# Neural-network predictions for possibly hypothetical materials

[ML-r2SCAN meta-GGA] Cu13Au2 [P-1]: ΔHf = 0.01 eV atom⁻¹
[ML-r2SCAN meta-GGA] Pt3Zn8 [C2/m]: plasma energy ħω_p = 6.05 eV
[ML-r2SCAN with HSE06 band edges] TiAl2 on O-terminated diamond(001) (remark: this method failed a lab check): n-type Schottky barrier height = 3.00 eV
[ML-r2SCAN meta-GGA] Ti2Sr3(210) slab [P4/m]: work function = 2.68 eV
[ML-r2SCAN meta-GGA] GeCr2B2 [I4/mmm]: electron-phonon resistivity at 300 K = 28.6 μΩ-cm
[ML-HSE06 hybrid DFT] C12H21NO [P2_1]: estimated bandgap energy = 5.79 eV
[ML-r2SCAN+rVV10 with HSE06 band edges] AlSe [R3m], point defect Br(Se), in the growth that favours it most (remark: further charges may be stable): energy of defect formation with the Fermi level at the gap centre = 1.04 eV
[ML-r2SCAN+rVV10 with HSE06 band edges] half-Heusler DyNiSb (110)/cubic antiperovskite K3AuO (110) interface (remark: 4f levels left out): valence band offset ΔEv (positive if lower in K3AuO) = 1.46 eV
[ML-r2SCAN+rVV10] monolayer GaTe on Pb(110): unrelaxed work of adhesion = 0.32 J/m^2
[ML-r2SCAN+U] Mn2Zr3O8 [P4_332]: estimated bandgap energy = 3.57 eV
[ML-r2SCAN+rVV10] BeAl2Se4 [Pm]: electron effective mass m* = 0.32 m_e
[ML-r2SCAN meta-GGA] Al with C in solid solution (500 K): Gibbs free energy of grain boundary segregation = -0.49 eV
[ML-r2SCAN+U, with HSE06's ε∞] NiPbO3 [R-3]: static relative permittivity = 13.7
[ML-r2SCAN+rVV10 with HSE06 band edges] P-AuBr (001) contacted by cubic AuZn (100) (remark: this method failed a lab check): n-type Schottky barrier height = 1.05 eV
[ML-HSE06 hybrid DFT] La2VSe4 [Cm]: estimated bandgap energy = 1.56 eV
[ML-r2SCAN, quasi-harmonic to first order] TaVIr [P3m1]: direction-averaged linear expansion coefficient αL(300 K) computed with the r2SCAN functional = 6.1 ppm/°C
[ML-r2SCAN with hybrid band edges] Ga0.8Hf0.2Se1.6 on a GaN substrate (remark: a learned potential made the glass; this method failed a lab check): conduction band offset ΔEc (positive if lower in GaN) = 1.01 eV
[ML-r2SCAN+rVV10 with HSE06 band edges] trigonal Hf2N2S (0001)/trigonal SrMg2As2 (0001) interface: valence band offset ΔEv (positive if lower in SrMg2As2) = -0.84 eV
[ML-r2SCAN+rVV10] BaLi12ScGa9Bi(001) slab [P2]: γ_surf = 0.65 J/m^2
[ML-HSE06, on the structure from r2SCAN+U] Li5WO5 [C2/m]: high-frequency dielectric constant ε∞ = 3.81
[ML-r2SCAN meta-GGA] YAu4In [Cmmm]: plasma energy ħω_p = 5.41 eV
[ML-r2SCAN meta-GGA] Cl solute in hcp Co at 600 K: Gibbs free energy of grain boundary segregation = -1.11 eV
[ML-r2SCAN+rVV10 with HSE06 band edges] Ga2SbAs3 [P31], C on As's site (remark: further charges may be stable): ε(-/0) − Ev = 0.04 eV
[ML-r2SCAN+U] GeWO5 [Pmc2_1]: shear modulus = 55 GPa